The numbers that follow are not calculations or measurements: all are machine-learned estimates of what the specified method would give. Some random noise has been added.

Using surrogate r2SCAN, we find that the segregation energy for an interface between Ca5Ge3 and Ge(001) containing P on the Ge sublattice (remark: an idealized interface) is about -1.8 eV.
Modelling the first-neighbour pair formed by the Fe interstitial and the Cr_i defect in quartz-type GeO2 with surrogate HSE06, one finds that the neutral-state binding energy is 1.0 eV.
Method: surrogate HSE06; property: pair binding energy (energy of the isolated neutral defects minus that of the neutral pair); structure: an interstitial Hf atom directly beside a single Sc interstitial in ZnO; value: about -0.3 eV.
With surrogate HSE06, the neutral-pair binding energy (positive when the pair is more stable than its separate neutral parts) for the 1NN complex of the H-on-Se substitution with N substituting for Se in bulk 2H-WSe2 is about 0.4 eV.
The surrogate r2SCAN data give the segregation energy (negative when the best interface site is more stable than a site inside the semiconductor) for a single Au interstitial located at the Si(001)/amorphous Mg0.8Al0.2O1.1 boundary (remark: an idealized interface; a learned potential made the glass) as -1.6 eV.
The surrogate r2SCAN+rVV10 prediction for the work of separation after relaxation of the Cu(001)/TiSi-ended Ti5Si3(10-11) (Mn5Si3 structure) boundary decorated with 4.1 atoms of O per square nanometre (remark: this method has passed no lab check, and failed one on pairs that react) is 2.4 J/m2.
Method: surrogate r2SCAN; property: dopant segregation energy (positive if the dopant prefers the semiconductor interior to every interface site); structure: an interface between Hf5Ge3 (Mn5Si3 type) and Ge(111) containing an extra Zn atom between lattice sites (remark: an idealized interface); value: about -1.7 eV.
Modelling Be at a site normally held by Si at an interface site in the ZrGe/SiGe(110) stack (remark: an idealized interface) with surrogate r2SCAN, one finds that the segregation energy (best interface site versus semiconductor bulk, negative values favour pile-up) is -1.9 eV.
